| formula | symmetry | system | theory | remark | result |
|---|---|---|---|---|---|
| OsIr5 | Cmmm | (131) surface | ML-r2SCAN meta-GGA | - | surface formation energy 2.7 J/m² |
| Be3CdHg8O12 | P-31c | - | ML-HSE06 hybrid DFT | - | high-frequency dielectric constant 4.7 |
| tetragonal Rh2NbSn | I4/mmm | neutral vacancy on the niobium sublattice, Nb-rich | ML-r2SCAN meta-GGA | - | ΔE_f 0.6 eV |
| InGaAs (In fraction 0.3125)/In0.375Al0.5Ga0.125As (substrate: In0.25Ga0.75As(001)) | - | - | ML-HSE06 + SOC | this method failed a lab check | conduction-band offset (In0.375Al0.5Ga0.125As minus In0.3125Ga0.6875As) 0.5 eV |